Machine-learning estimates, not calculations

{"formula": "Im-3m Na(100) on I-42d CdSnP2(100)", "xc": "ML-estimated r2SCAN+rVV10", "remark": "this method failed a lab check: work of separation", "work of separation [J/m²]": 1.3}
{"formula": "Cmcm Pd3Te2(010) on Pm-3m AuZn(110)", "xc": "ML-estimated r2SCAN+rVV10", "work of separation [J/m²]": 1.9}
{"formula": "P6/mmm YSi2(11-20) on a P-31m InSiTe3(0001) substrate", "xc": "ML-estimated r2SCAN+rVV10", "remark": "this method failed a lab check: work of separation", "work of separation [J/m²]": 0.7}
{"formula": "Fm-3m HoTe(100) on an Im-3m W(110) substrate", "xc": "ML-estimated r2SCAN+rVV10", "work of separation [J/m²]": 2.2}
{"formula": "Fm-3m CaF2(111) on a P-3m1 CaCd2As2(0001) substrate", "xc": "ML-estimated r2SCAN+rVV10", "work of separation [J/m²]": 0.3}
{"formula": "C2/m Nb2Se(001) on a P4_2/mmc PtS(101) substrate", "xc": "ML-estimated r2SCAN+rVV10", "remark": "this method failed a lab check: work of separation", "work of separation [J/m²]": 1.4}
{"formula": "Fm-3m HoS(100) on Fd-3m YPt2(111)", "xc": "ML-estimated r2SCAN+rVV10", "work of separation [J/m²]": 2.2}
{"formula": "Fd-3m LaNi2(110) on a P4_132 Ta3Al2C(110) substrate", "xc": "ML-estimated r2SCAN+rVV10", "work of separation [J/m²]": 3.8}
{"formula": "P4_2/mnm TaO2(110) on a P-3m1 CaZn2As2(0001) substrate", "xc": "ML-estimated r2SCAN+rVV10", "remark": "this method failed a lab check: work of separation", "work of separation [J/m²]": 1}
{"formula": "Fd-3m Ti2C(100) on P63/mmc Os(10-10)", "xc": "ML-estimated r2SCAN+rVV10", "work of separation [J/m²]": 4.7}
{"formula": "P63/mmc Nb4AlC3(0001) on Fm-3m PrH2(110)", "xc": "ML-estimated r2SCAN+rVV10", "work of separation [J/m²]": 2.2}
{"formula": "Fm-3m La(111) on a P-3m1 Li2CeP2(10-11) substrate", "xc": "ML-estimated r2SCAN+rVV10", "remark": "this method failed a lab check: work of separation", "work of separation [J/m²]": 1.9}
{"formula": "Ta(110)/CuAl2-type Ta2Si(101) interface", "xc": "ML-estimated r2SCAN+rVV10", "remark": "this method has passed no lab check, and failed one on pairs that react", "work of separation [J/m²]": 4.4}
{"formula": "Pnma CaMnO3(010) on a Pnna GeAsSe(001) substrate", "xc": "ML-estimated r2SCAN+rVV10", "work of separation [J/m²]": 0.7}
{"formula": "P63/mmc ScAl3C3(0001) on I41/amd ScPO4(100)", "xc": "ML-estimated r2SCAN+rVV10", "work of separation [J/m²]": 1.8}
{"formula": "P21/m ZrTe3(001) on P-6m2 WN(0001)", "xc": "ML-estimated r2SCAN+rVV10", "work of separation [J/m²]": 1.9}
{"formula": "Pm-3m TmMg(110) on P4/nmm SnO(001)", "xc": "ML-estimated r2SCAN+rVV10", "remark": "this method failed a lab check: work of separation", "work of separation [J/m²]": 1.3}
{"formula": "C2/c BiVO4(010) on a P-3m1 CaCd2P2(0001) substrate", "xc": "ML-estimated r2SCAN+rVV10", "work of separation [J/m²]": 0.8}
{"formula": "I4/mmm TiAl3(101) on an I4/mcm Mo5Si3(101) substrate", "xc": "ML-estimated r2SCAN+rVV10", "work of separation [J/m²]": 3.5}
{"formula": "Fm-3m YH2(110) on an I-42d CuAlS2(110) substrate", "xc": "ML-estimated r2SCAN+rVV10", "remark": "this method failed a lab check: work of separation", "work of separation [J/m²]": 1.5}
{"formula": "Pm-3m ScPt3(110) on P42/mnm IrO2(100)", "xc": "ML-estimated r2SCAN+rVV10", "work of separation [J/m²]": 3.2}
{"formula": "R-3m Sb(0001) on a Pnma Ca2Si(100) substrate", "xc": "ML-estimated r2SCAN+rVV10", "remark": "this method failed a lab check: work of separation", "work of separation [J/m²]": 0.7}
{"formula": "Imm2 Cu2GeTe3(010) on I4/mmm ZrAl3(101)", "xc": "ML-estimated r2SCAN+rVV10", "work of separation [J/m²]": 1.6}
{"formula": "Fm-3m TaC(100) on a Fm-3m PbS(100) substrate", "xc": "ML-estimated r2SCAN+rVV10", "remark": "this method failed a lab check: work of separation", "work of separation [J/m²]": 0.8}
{"formula": "I4/mcm CuAl2(101) on Pmmn Cu3Al(100)", "xc": "ML-estimated r2SCAN+rVV10", "work of separation [J/m²]": 2.8}
{"formula": "Fm-3m HoS(100) on a Pnma SrSnO3(001) substrate", "xc": "ML-estimated r2SCAN+rVV10", "remark": "this method failed a lab check: work of separation", "work of separation [J/m²]": 2.1}
{"formula": "P-6m2 WC(10-10) on a P6/mmm CoSn(10-10) substrate", "xc": "ML-estimated r2SCAN+rVV10", "work of separation [J/m²]": 3.6}
{"formula": "Im-3m Nb(100) on a Cmc2_1 Ca3Ti2O7(100) substrate", "xc": "ML-estimated r2SCAN+rVV10", "remark": "this method failed a lab check: work of separation", "work of separation [J/m²]": 1.9}
{"formula": "Fd-3m YPt2(111) on a Pm-3m SrHg(100) substrate", "xc": "ML-estimated r2SCAN+rVV10", "work of separation [J/m²]": 2.4}
{"formula": "Cmcm Pd3Te2(021) on an I4/mmm Gd2BiO2(001) substrate", "xc": "ML-estimated r2SCAN+rVV10", "work of separation [J/m²]": 2.5}
{"formula": "P-3m1 TiS2(0001) on a R-3m RbErO2(0001) substrate", "xc": "ML-estimated r2SCAN+rVV10", "work of separation [J/m²]": 0.5}
{"formula": "I4_1md TaP(001) on an Im-3m Fe(100) substrate", "xc": "ML-estimated r2SCAN+rVV10", "work of separation [J/m²]": 4.6}